# A fitted model's guesses for possibly hypothetical materials (not calculations)

Calculations on a MnHf2S4(31-2) slab (C2/m, monoclinic) with ML-r2SCAN meta-GGA yield a specific surface energy of 0.56 J m-2. Calculations on Pm-3m TiIr3(110) on P63/mmc Ti2GaN(10-10) with ML-r2SCAN+rVV10 (remark: this method failed a lab check) yield an ideal work of separation of 3.45 J m-2. With ML-HSE06 hybrid DFT, we obtain for a Cl(O) center in Ac2GaAlO6 (P4/mmm, tetragonal) (remark: further charges may be stable) a (+/0) thermodynamic transition level above the valence band edge of 4.98 eV. With ML-HSE06 hybrid DFT, we obtain for NiSi4P3 (Pmmm, orthorhombic) a predicted electronic band gap of 0.00 eV. With ML-r2SCAN+U, we obtain for CaMgO2 (C2/m, monoclinic) a shear modulus of 87 GPa. With ML-r2SCAN meta-GGA, we obtain for MgSc8Co4Ag7Pd28 (C2/m, monoclinic) a ΔE_f of -0.50 eV per atom. With ML-r2SCAN+rVV10, we obtain for a v(S)⁰ center in PdPbS3 (C2/m, monoclinic) (S-rich) an E_f of 1.07 eV. Calculations on a Ca(Ba) center in beta-BaZrF6 with ML-r2SCAN with HSE06 band edges (remark: further charges may be stable) yield a (+/0) thermodynamic transition level above the valence band edge of 2.12 eV. With ML-r2SCAN meta-GGA, we obtain for Pd3Cu21Y2Au10 (P4/mmm, tetragonal) a ΔE_f of -0.17 eV per atom. Calculations on a KMo2(PO4)3(001) slab (C2, monoclinic) with ML-r2SCAN meta-GGA yield a ΔE_H* (r2SCAN) of -0.83 eV. With ML-r2SCAN+rVV10, we obtain for a Ca2La10Cu3Bi9(001) slab (C2/m, monoclinic) a specific surface energy of 0.84 J m-2. Calculations on the Hf–Sb exchange defect in HfSb3Se (Pnma, orthorhombic) (charge: 0) with ML-r2SCAN meta-GGA yield a close anti-site pair energy of 2.62 eV. With ML-r2SCAN+rVV10, we obtain for Si13SnC14 (P3, trigonal) a K_0 of 222 GPa. Calculations on a Ta2Se contact to ML SnS with ML-r2SCAN+rVV10 yield a rigid work of separation of 0.34 J m-2. Calculations on KBaBe3H9 (P-3m1) with ML-r2SCAN meta-GGA yield a ΔE_f of -0.36 eV per atom. Calculations on the B–Al exchange defect in Al7BN8 (Cm, monoclinic) (charge: 0) with ML-r2SCAN meta-GGA yield a close anti-site pair energy of 0.25 eV.